Predictions of a model fitted to DFT for known or invented materials:

| formula | symmetry | case | theory | remark | result |
|---|---|---|---|---|---|
| CaRhPdInSr | No. 129 | (113)-oriented surface | ML-r²SCAN | - | specific surface energy 0.8 J/m^2 |
| β-Al1.5Ga0.5O3/β-Lu2O3 on β-Al0.5Ga1.5O3(001) | - | - | an ML model of a dielectric-dependent hybrid with spin–orbit coupling | this method failed a lab check | conduction band lineup (β-Lu2O3 measured from β-Al1.5Ga0.5O3) 0.3 eV |